# ML estimates for known or invented materials

## monoclinic Be2Si2As3P [No. 5], P-site Ge, Δμ at the growth limit of lowest defect ΔHf
ML-r2SCAN with HSE06 band edges results
remark: further charges may be stable
defect formation energy E^f for a mid-gap Fermi level: 0.86 eV

## monoclinic K2Pd2UTe4 (001) [No. 12]
ML-r2SCAN meta-GGA results
work function Φ: 2.65 eV

## cubic MoRu3 [No. 221]
ML-r2SCAN meta-GGA results
E_f: 0.00 eV per atom

## Y2CI2 [P-3c1]
ML-r2SCAN+rVV10 results
E_f: -1.20 eV per atom

## orthorhombic MgZr2Ga9 [No. 44]
ML-r2SCAN meta-GGA results
average linear thermal expansion coefficient at 300 K: 16.0 ×10⁻⁶ K⁻¹

## rhombohedral Tm3HfNb16Ge8 [No. 166]
ML-r2SCAN meta-GGA results
E_f: -0.44 eV per atom

## rhombohedral YLaTe3 [No. 160]
ML-r2SCAN and r2SCAN+rVV10 results
static dielectric constant: 16.1

## triclinic SrCaAlAsO5 [No. 2]
ML-r2SCAN+U results
remark: without LO-TO splitting
highest phonon wavenumber at q = 0 (without LO–TO splitting): 883 cm⁻¹

## trigonal HfC [No. 164]
ML-r2SCAN+rVV10 results
estimated energy gap: 0.00 eV

## WSi2N4 monolayer contacted by Fe(110)
ML-r2SCAN+rVV10 with HSE06 band edges results
remark: this method failed a lab check
Schottky barrier height for electrons: 0.93 eV

## monoclinic AgBiPtS2 [No. 12]
ML-r2SCAN meta-GGA results
estimated energy gap: 0.00 eV

## amorphous HfO2/crystalline Au3Mo interface
ML-r2SCAN meta-GGA results
remark: a learned potential made the glass; this method failed a lab check
Φm,eff: 4.70 eV

## amorphous In–Te–Se (27 at.% In, 27 at.% Te and 46 at.% Se)
ML-r2SCAN+rVV10 results
remark: a learned potential made the glass
mass density ρm: 5.51 g/cm³

## amorphous Si50Ga50 oxide
ML-r2SCAN+rVV10 results
remark: a learned potential made the glass
energy of formation ΔEf: -2.47 eV per atom

## Ga3Ba on amorphous ZrO2
ML-r2SCAN meta-GGA results
remark: a learned potential made the glass; this method failed a lab check
Φm,eff: 3.55 eV

## triclinic C12H10O4S2 [No. 2]
ML-r2SCAN+rVV10 results
E_f: -0.24 eV per atom